Properties predicted by machine learning for materials that may not exist:

A Ge<sub>i</sub> center in orthorhombic Ba<sub>2</sub>Fe<sub>2</sub>GeO<sub>7</sub> (space group P2<sub>1</sub>2<sub>1</sub>2<sub>1</sub>, no. 19) was studied in ML-HSE06 (remark: further charges may be stable), where its ε(+1/0) − E<sub>v</sub> equals 3.06 eV.

monoclinic Sn<sub>4</sub>SbTe<sub>2</sub>Se (space group P2/m, no. 10) was studied in ML-r2SCAN+rVV10, where its E<sub>f</sub> equals -0.22 eV atom⁻¹.

Li2Ca5Si4S8 (space group P-3m1) was studied in ML-r2SCAN and r2SCAN+rVV10, where its static ε<sub>r</sub> equals 11.1.

Within ML-r2SCAN, orthorhombic Y<sub>2</sub>Hf<sub>3</sub>(130) (space group Cmcm, no. 63) is found to have a work function of 3.22 eV.

the junction between Zn<sub>x</sub>Mg<sub>1−x</sub>S (x = 0.125) and Al<sub>0.375</sub>Ga<sub>0.625</sub>As<sub>0.75</sub>Sb<sub>0.25</sub>, coherently strained to (001)-oriented Al<sub>0.5</sub>Ga<sub>0.5</sub>As<sub>0.75</sub>Sb<sub>0.25</sub> was studied in ML-HSE06 + SOC (remark: this method failed a lab check), where its conduction band offset ΔE<sub>c</sub> (positive if lower in Zn<sub>0.125</sub>Mg<sub>0.875</sub>S) equals -0.14 eV.

Interstitial H in SrClF (space group P4/nmm) was studied in an ML model of the study of a defect (r2SCAN+rVV10, against HSE06's band edges) (remark: further charges may be stable), where its defect formation enthalpy at mid-gap E<sub>F</sub> under the growth conditions most favourable to the defect equals 2.43 eV.

the Fm-3m NaBr(100)/I-42d CuInSe<sub>2</sub>(101) interface was studied in ML-r2SCAN+rVV10 with HSE06 band edges, where its valence band offset ΔE<sub>v</sub> (positive if lower in CuInSe<sub>2</sub>) equals -1.99 eV.

Within ML-r2SCAN+rVV10 with HSE06 band edges, the C2/c BiVO<sub>4</sub>(010)/P-31m BaSb<sub>2</sub>O<sub>6</sub>(10-12) interface, lattice match 3 is found to have a valence band offset ΔE<sub>v</sub> (positive if lower in BaSb<sub>2</sub>O<sub>6</sub>) of 1.04 eV.

Within ML-r2SCAN, LaGaC2O4NH5 (space group P-1) is found to have a B<sub>0</sub> of 42.3 GPa.

Within ML-r2SCAN+rVV10 with HSE06 band edges, the Fm-3m LaP(100)/Pbcm PbO(100) interface is found to have a valence band offset ΔE<sub>v</sub> (positive if lower in PbO) of 1.89 eV.

Hf5Ge3 on AlAs(110) was studied in ML-r2SCAN, where its interfacial energy σ equals 0.79 J m⁻².

Within ML-r2SCAN, tetragonal Hf<sub>5</sub>ScSn<sub>2</sub>CN<sub>9</sub> (space group I4/m, no. 87) is found to have a G-modulus of 136 GPa.

Within ML-r2SCAN with hybrid band edges, GaAs covered by a-Ga<sub>0.7</sub>Mg<sub>0.3</sub>O<sub>1.35</sub> (remark: a learned potential made the glass; this method failed a lab check) is found to have a conduction band offset (barrier for electrons) of 0.30 eV.

WAs2O7 (space group P1) was studied in ML-HSE06, where its estimated E<sub>g</sub> equals 3.49 eV.

trigonal Cs<sub>3</sub>MgTiBr<sub>9</sub> (space group P3m1, no. 156) was studied in ML-r2SCAN, where its E<sub>f</sub> equals -1.78 eV atom⁻¹.

amorphous Lu0.6Hf0.4O1.7 on GaN was studied in ML-r2SCAN with hybrid band edges (remark: a learned potential made the glass; this method failed a lab check), where its conduction band offset (barrier for electrons) equals 1.64 eV.